amorphous As25Zn6Te49S20 was studied in ML-r²SCAN (remark: a learned potential made the glass), where its ε(0) equals 22.4.